Machine-learning estimates, not calculations

rhombohedral Ni3Se2(01-12) on top of cubic Co2FeAl(100)
functional: estimated r2SCAN+rVV10
work of separation per unit area: 2.6 J m⁻²